Neural-network predictions for materials that may not exist (not calculations).

trigonal Ni₃Pt₂Ge₄ (101̄0) surface (P3m1, no. 156)
functional: ML-RPBE
adsorption energy of Cl by RPBE: -0.78 eV

Nb5Rh7 (R-3m), (0001) surface
functional: ML-RPBE
adsorption energy of H by RPBE: -0.48 eV

cubic ScPt₂ (310) surface (Fd3̄m, no. 227)
functional: ML-RPBE
adsorption energy of C by RPBE: 2.17 eV

tetragonal Cs₃W₂N₅ (310) surface (I4₁, no. 80)
functional: ML-RPBE
adsorption energy of H by RPBE: -0.81 eV

tetragonal Pd₂RhAg (001) surface (P4/mmm, no. 123)
functional: an ML model of the study of adsorption in HSE06 (starting from r2SCAN's structures)
adsorption energy of O by HSE06: 2.04 eV

cubic MgTi₆N₈ (100) surface (Fm3̄m, no. 225)
functional: an ML model of the study of adsorption in HSE06+D4 (starting from r2SCAN's structures)
adsorption energy of O by HSE06+D4: 0.56 eV

monoclinic Ca₂Er₃Te₆ (100) surface (C2/m, no. 12)
functional: ML-RPBE
adsorption energy of N by RPBE: 0.43 eV

monoclinic La₇Mg₅Mn₂₁In₁₅ (201̄) surface (Cm, no. 8)
functional: ML-r²SCAN
adsorption energy of N by r2SCAN: -1.56 eV

orthorhombic UVC₂ (102) surface (Pnma, no. 62)
functional: ML-RPBE
adsorption energy of O by RPBE: -2.03 eV

hexagonal Ca₂MnGa₃ (101̄2) surface (P6₃/mmc, no. 194)
functional: ML-RPBE
adsorption energy of O by RPBE: -1.45 eV

orthorhombic La₃CuO₂Se₃ (100) surface (Pnma, no. 62)
functional: ML-r²SCAN
adsorption energy of S by r2SCAN: -0.58 eV

cubic V₃Cr₃GaRu₉ (110) surface (Fm3̄m, no. 225)
functional: an ML model of the study of adsorption in HSE06 (starting from r2SCAN+rVV10's structures)
adsorption energy of O by HSE06: -1.44 eV